Output of a DFT surrogate for real and hypothetical materials (not simulated directly):

Calculations on the (21-31) surface plane of Li6Pd2Si [#166] with ML-r²SCAN yield a work function of 3.02 eV. With ML-HSE06+SOC, we obtain for Zn0.5625Cd0.4375Se/Zn0.4375Cd0.3125Mg0.25Se on GaAs(001) (remark: this method failed a lab check) an electron barrier from the first layer into the second of 0.20 eV.